Estimates from a network trained on simulations for known or invented materials

When MgCd2Te4Rh2Se2O18 (R-3c) is calculated with ML-r2SCAN meta-GGA, the average electron effective mass is 1.4 mₑ.
We ran ML-r2SCAN+rVV10 on Zn2P2S6 (P-1) and found that its average electron effective mass is 0.7 mₑ.
When AlIrP2O8 (R-3) is calculated with ML-r2SCAN meta-GGA, the average electron effective mass is 6 mₑ.
We ran ML-r2SCAN+rVV10 on C14H13BrF4N2O (P-1) and found that its average electron effective mass is 7 mₑ.
When BiAlB2O6 (C2) is calculated with ML-r2SCAN meta-GGA, the average electron effective mass is 0.9 mₑ.
When Ga4B6O15 (R3) is calculated with ML-r2SCAN meta-GGA, the average electron effective mass is 0.6 mₑ.
We ran ML-r2SCAN+rVV10 on PuLiCsAs2S8 (C2) and found that its average electron effective mass is 17 mₑ.
When Zr2NaK3Te6 (C2/m) is calculated with ML-r2SCAN+rVV10, the average electron effective mass is 1.0 mₑ.
When InYH9N3Cl6 (P-1) is calculated with ML-r2SCAN+rVV10, the average electron effective mass is 0.7 mₑ.
We ran ML-r2SCAN+U+rVV10 on CoRbCs2Cl6 (Immm) and found that its average electron effective mass is 15 mₑ.
When InGa3Te4 (P63mc) is calculated with ML-r2SCAN+rVV10, the average electron effective mass is 0.3 mₑ.
We ran ML-r2SCAN meta-GGA on V2LaBiO8 (I-4m2) and found that its average electron effective mass is 1.8 mₑ.
When Tl2GdSiBPO8 (C2/c) is calculated with ML-r2SCAN meta-GGA, the average electron effective mass is 1.8 mₑ.
We ran ML-r2SCAN+rVV10 on LaFrCl6 (P-6m2) and found that its average electron effective mass is 8 mₑ.
When WSe3O12 (P2) is calculated with ML-r2SCAN meta-GGA, the average electron effective mass is 2.1 mₑ.
When CH8CuN2O5As2 (C2/c) is calculated with ML-r2SCAN+rVV10, the average electron effective mass is 25 mₑ.